However they are worded, all statements below give machine-learned estimates of the named method's results, not calculations or measurements. Some random noise has been added.

Q: What is the surrogate HSE pairing energy (> 0 is attractive) for neutral pair from neutral constituents for a Fe substitutional on Si next to a vanadium substitutional on Si in zinc-blende Si0.5Ge0.5 (ordered alloy)? A: about 1.15 eV.
The short answer is that the surrogate HSE overall binding energy for a dopant-vacancy complex of composition AlCV in silicon-I (remark: all defects neutral) is 1.7 eV.
For a system consisting of a vacancy with one As and two P on neighbouring lattice sites in germanium, the surrogate HSE total association energy (energy released when the vacancy and all dopants come together, all species neutral) is 4.32 eV.
As for a single silver interstitial trapped by a complex of one vacancy and three S on adjoining lattice sites in diamond cubic elemental silicon, the capture energy (drop in energy on adding one neutral interstitial to the neutral cluster) with surrogate HSE comes out at 2.6 eV.
Here the interstitial-to-cluster binding energy for a vacancy with one Bi on neighbouring lattice sites in diamond-cubic Ge after capturing an extra fluorine atom between lattice sites (remark: all defects neutral) is given by surrogate HSE as 2.1 eV.
For the H–Sc complex (H_Ge–Sc_Si) in zinc-blende Si₀.₅Ge₀.₅ (modeled as an ordered alloy), surrogate HSE gives the binding energy Eb (neutral pair from neutral constituents, energy released on pairing) as 2.9 eV.
With exchange and correlation described by surrogate HSE, the Eb (positive if bound) for neutral pair from neutral constituents for substitutional cobalt adjacent to a vanadium interstitial in Ge (germanium) is 2.26 eV.
For a Sr-for-Ge substitution next to C in an interstitial position in zinc-blende Si₀.₅Ge₀.₅ (ordered arrangement of the alloy atoms), the pair binding energy for neutral defects (positive if bound) at the surrogate HSE level of theory is 1.66 eV.
The value we adopt for the surrogate HSE pairing energy (energy released on pairing) for neutral pair from neutral constituents of C_Ge–F_Ge in zinc-blende SiGe (an ordered alloy) is 0.8 eV.
The capture energy (drop in energy on adding one neutral interstitial to the neutral cluster) that surrogate HSE assigns to interstitial boron attached to the vacancy-dopant cluster C4V in diamond-cubic germanium is about 3.9 eV.
